Surrogate-model predictions for real and hypothetical materials (not calculations):

| formula | symmetry | case | functional | remark | VBM depth below vacuum [eV] |
|---|---|---|---|---|---|
| Cu2Mg3S4 | P42/nmc | (201) surface, from the bulk band edges | ML-r2SCAN+rVV10 | - | 4.73 |
| Ge2SiS6 | P42/m | (130) surface, from the bulk band edges | ML-r2SCAN+rVV10 | - | 6.49 |
| Si6H6NiN8O4 | P21/c | (112) slab, from the bulk band edges | ML-DFT-HSE06 | - | 6.82 |
| La3AgGeS7 | P63 | (10-10) slab, from the bulk band edges | ML-DFT-r2SCAN | - | 5.57 |
| NiSeO4 | Cmcm | (001) slab, from the bulk band edges | ML-DFT-HSE06 | - | 7.69 |
| ordered Ba0.5Sr0.5O | P3121 | (01-12) slab, from the bulk band edges | ML-DFT-HSE06 | - | 4.18 |
| NaCa2NpO6 | R3 | (10-14) surface, from the bulk band edges | ML-DFT-r2SCAN | - | 6.10 |
| K2Sr2Te3 | R-3m | (10-14) slab, from the bulk band edges | ML-DFT-r2SCAN | - | 4.41 |
| rutile-like MnC4N6 | - | (010) slab, from the bulk band edges | ML-DFT-r2SCAN | - | 6.29 |
| Nb2F5 | Im-3m | (111) slab, from the bulk band edges | ML-DFT-HSE06 | - | 5.09 |
| Ta6Ge7O6F25 | Pna21 | (010) surface, from the bulk band edges | ML-DFT-r2SCAN | - | 4.61 |
| KNdIn2Te2Se3 | R-3m | (11-20) slab, from the bulk band edges | ML-DFT-HSE06 | 4f levels left out | 5.44 |
| Be4B6O12S | Fmm2 | (131) slab, from the bulk band edges | ML-DFT-r2SCAN | - | 7.76 |
| BeCdO2 | R-3m | (01-12) slab, from the bulk band edges | ML-DFT-HSE06 | - | 6.73 |
| MgYAgSe3 | Cmcm | (001) slab, from the bulk band edges | ML-DFT-HSE06 | - | 5.78 |
| SrYAgO3 | P21/m | (011) slab, from the bulk band edges | ML-DFT-HSE06 | - | 4.71 |